{"compound": "non-crystalline In-Mg-Ge-O (cation ratio In:Mg:Ge = 77:13:10)", "method": "ML-r2SCAN+rVV10", "remark": "a learned potential made the glass", "formation energy per atom (E_form) [eV per atom]": -1.90}
{"compound": "a-Fe-W-Nb (15 at.% W and 5 at.% Nb, balance Fe)", "method": "ML-r2SCAN meta-GGA", "remark": "a learned potential made the glass", "formation energy per atom (E_form) [eV per atom]": 0.24}
{"compound": "amorphous Y57La40Ta3 oxide", "method": "ML-r2SCAN+rVV10", "remark": "a learned potential made the glass", "formation energy per atom (E_form) [eV per atom]": -3.74}
{"compound": "amorphous Ba85Mg15 oxide", "method": "ML-r2SCAN+rVV10", "remark": "a learned potential made the glass", "formation energy per atom (E_form) [eV per atom]": -2.77}
{"compound": "amorphous P47Zr22Hf31", "method": "ML-r2SCAN meta-GGA", "remark": "a learned potential made the glass", "formation energy per atom (E_form) [eV per atom]": -1.07}
{"compound": "a-W-Ta-Si (28 at.% Ta and 8 at.% Si, balance W)", "method": "ML-r2SCAN meta-GGA", "remark": "a learned potential made the glass", "formation energy per atom (E_form) [eV per atom]": 0.23}
{"compound": "non-crystalline Ba-N-H-C (31 at.% N, 16 at.% H and 10 at.% C, balance Ba, 1.993 g/cc)", "method": "ML-r2SCAN+rVV10", "remark": "a learned potential made the glass", "formation energy per atom (E_form) [eV per atom]": -0.83}
{"compound": "non-crystalline titanium lanthanum yttrium oxide (Ti0.54La0.38Y0.08O1.77)", "method": "ML-r2SCAN+rVV10", "remark": "a learned potential made the glass", "formation energy per atom (E_form) [eV per atom]": -3.60}
{"compound": "amorphous As17Se83", "method": "ML-r2SCAN+rVV10", "remark": "a learned potential made the glass", "formation energy per atom (E_form) [eV per atom]": 0.05}
{"compound": "non-crystalline calcium tungsten niobium oxide (Ca0.58W0.28Nb0.14O1.77)", "method": "ML-r2SCAN+rVV10", "remark": "a learned potential made the glass", "formation energy per atom (E_form) [eV per atom]": -2.92}
{"compound": "non-crystalline scandium indium silicon oxide (Sc0.61In0.35Si0.04O1.52)", "method": "ML-r2SCAN+rVV10", "remark": "a learned potential made the glass", "formation energy per atom (E_form) [eV per atom]": -3.05}
{"compound": "a-Fe-Co-Ge-B (29 at.% Co, 17 at.% Ge and 7 at.% B, balance Fe)", "method": "ML-r2SCAN meta-GGA", "remark": "a learned potential made the glass", "formation energy per atom (E_form) [eV per atom]": 0.03}
{"compound": "amorphous Ta63Ge13Ba13Li11 oxide", "method": "ML-r2SCAN+rVV10", "remark": "a learned potential made the glass", "formation energy per atom (E_form) [eV per atom]": -2.90}
{"compound": "non-crystalline silicon aluminum barium oxide (Si0.63Al0.25Ba0.12O1.755)", "method": "ML-r2SCAN+rVV10", "remark": "a learned potential made the glass", "formation energy per atom (E_form) [eV per atom]": -3.09}
{"compound": "non-crystalline Te-Ba-O (cation ratio Te:Ba = 77:23)", "method": "ML-r2SCAN+rVV10", "remark": "a learned potential made the glass", "formation energy per atom (E_form) [eV per atom]": -1.54}
{"compound": "amorphous Al65Ge18Hf17 oxide", "method": "ML-r2SCAN+rVV10", "remark": "a learned potential made the glass", "formation energy per atom (E_form) [eV per atom]": -3.01}